Values estimated by a neural network for materials that may not exist

| formula | space group | method | D(EF) [per eV per atom] |
|---|---|---|---|
| Ba8Ca3 | C2/m | ML-r2SCAN meta-GGA | 0.86 |
| Ga11CoNiPdRh6 | F-43m | ML-r2SCAN meta-GGA | 0.372 |
| NiPd12Al3 | P4/mmm | ML-r2SCAN meta-GGA | 0.82 |
| Zr2Ti4Cr2In3Ir5 | Immm | ML-r2SCAN meta-GGA | 0.433 |
| Sr8Mg7Zn8Pd | Cmmm | ML-r2SCAN meta-GGA | 0.634 |
| MgAu2Sb5 | Immm | ML-r2SCAN meta-GGA | 0.416 |
| Hf6V2Zn3Cr | P4/mmm | ML-r2SCAN meta-GGA | 0.508 |
| Mg2NiIn2 | I41/amd | ML-r2SCAN meta-GGA | 0.455 |